Estimates for ideal, clean interfaces

surrogate r2SCAN+rVV10 predicts that the monoclinic HfSe3(10-1)/cubic InAs(110) interface has a work of separation W_sep of 0.49 J m⁻².
surrogate r2SCAN+rVV10 gives Fm-3m Pd(111) on Imm2 Cu2SnTe3(010) a work of separation W_sep of 1.89 J m⁻².
surrogate r2SCAN+rVV10 gives a film of Cr(110) on LaPO4(001) (remark: this method failed a lab check: a work of adhesion's change between two substrates) a work of separation W_sep of 1.29 J m⁻².
surrogate r2SCAN+rVV10 predicts that the orthorhombic TaVO5(100)/orthorhombic BaPdS2(010) interface has a work of separation W_sep of 0.55 J m⁻².
surrogate r2SCAN+rVV10 predicts that Fm-3m MgO(100) on Fm-3m Li2S(110) has a work of separation W_sep of 0.52 J m⁻².
surrogate r2SCAN+rVV10 gives the tetragonal Nb5Se4(110)/tetragonal Nb4O5(100) interface a work of separation W_sep of 1.95 J m⁻².
surrogate r2SCAN+rVV10 gives the cubic VH2(111)/cubic SnF3(111) interface (remark: this method failed a lab check: work of separation) a work of separation W_sep of 1.08 J m⁻².
surrogate r2SCAN+rVV10 predicts that Cmcm CaSO4(010) on Fm-3m PbSe(100) has a work of separation W_sep of 0.27 J m⁻².
surrogate r2SCAN+rVV10 predicts that Fm-3m Th(111) on F-43m ZnTe(110) (remark: this method failed a lab check: work of separation) has a work of separation W_sep of 1.49 J m⁻².
surrogate r2SCAN+rVV10 predicts that the skutterudite CoSb3(110)/hexagonal CrSi2(10-10) interface has a work of separation W_sep of 2.69 J m⁻².
surrogate r2SCAN+rVV10 predicts that Fm-3m Ir(110) on P63/mcm Zr5Ge3(10-10) has a work of separation W_sep of 5.47 J m⁻².
surrogate r2SCAN+rVV10 predicts that Im-3m W(110) on Fm-3m NbC(100) has a work of separation W_sep of 3.99 J m⁻².
surrogate r2SCAN+rVV10 gives Fm-3m Al(110) on Pm-3n Mo3Ge(100) a work of separation W_sep of 3.94 J m⁻².
surrogate r2SCAN+rVV10 predicts that the tetragonal Hf5Te4(100)/tetragonal Ba3SiO5(110) interface (remark: this method failed a lab check: work of separation) has a work of separation W_sep of 1.12 J m⁻².
surrogate r2SCAN+rVV10 gives C2/m Pt3Si(11-1) on Fd-3m ScNi2(111) a work of separation W_sep of 4.52 J m⁻².
surrogate r2SCAN+rVV10 predicts that the monoclinic Nb6C5(11-1)/CaFe2O4-type SrY2O4(100) interface (remark: this method failed a lab check: work of separation) has a work of separation W_sep of 1.06 J m⁻².
surrogate r2SCAN+rVV10 predicts that Pmn21 Cu2ZnSiS4(010) on C2/m As2Te3(001) has a work of separation W_sep of 0.31 J m⁻².
surrogate r2SCAN+rVV10 predicts that the cubic Ca(110)/hexagonal NbN(10-10) interface has a work of separation W_sep of 2.22 J m⁻².
surrogate r2SCAN+rVV10 predicts that the kagome CoSn(10-10)/orthorhombic VB(010) interface has a work of separation W_sep of 3.85 J m⁻².
surrogate r2SCAN+rVV10 predicts that the β′-TaRu(110)/fcc Co(110) interface has a work of separation W_sep of 4.82 J m⁻².
surrogate r2SCAN+rVV10 predicts that F-43m ScAuSn(100) on P42/mnm TiO2(100) has a work of separation W_sep of 1.7 J m⁻².
surrogate r2SCAN+rVV10 predicts that P-6m2 ZrTe(10-10) on P42/nmc Zn3P2(001) (remark: this method failed a lab check: work of separation) has a work of separation W_sep of 0.58 J m⁻².
surrogate r2SCAN+rVV10 predicts that the hexagonal LaGa2(0001)/bcc Li(110) interface has a work of separation W_sep of 1.93 J m⁻².
surrogate r2SCAN+rVV10 gives the cubic ZrO2(110)/cubic MnS(100) interface a work of separation W_sep of 1.46 J m⁻².
surrogate r2SCAN+rVV10 predicts that the tetragonal Zr5Te4(110)/cubic Co2MnSi(110) interface has a work of separation W_sep of 1.86 J m⁻².
surrogate r2SCAN+rVV10 gives the C15 YPt2(111)/hexagonal ZrNi3(0001) interface a work of separation W_sep of 3.93 J m⁻².
surrogate r2SCAN+rVV10 gives the orthorhombic ZrGe2(010)/rhombohedral SmSI(0001) interface (remark: this method failed a lab check: work of separation) a work of separation W_sep of 0.71 J m⁻².
surrogate r2SCAN+rVV10 gives the cubic CuBr(111)A/trigonal AgScSe2(0001) interface a work of separation W_sep of 0.73 J m⁻².
surrogate r2SCAN+rVV10 gives the cubic YZn(111)/NaTl-type LiGa(110) interface a work of separation W_sep of 1.93 J m⁻².
surrogate r2SCAN+rVV10 gives the cubic Yb(111)/cubic CdTe(100) interface (remark: this method failed a lab check: work of separation) a work of separation W_sep of 1.15 J m⁻².
surrogate r2SCAN+rVV10 predicts that P-421c Pd4S(110) on Pnma NaMgF3(001) (remark: this method failed a lab check: work of separation) has a work of separation W_sep of 0.69 J m⁻².
surrogate r2SCAN+rVV10 predicts that the cubic GeTe(110)/antiperovskite Sr3BiN(110) interface has a work of separation W_sep of 0.8 J m⁻².